# Properties predicted by machine learning for known or invented materials (not first-principles results)

ML-r²SCAN run on LiCaGeP9 [I-42d] finished: hole polaron effective mass = 0.8 mₑ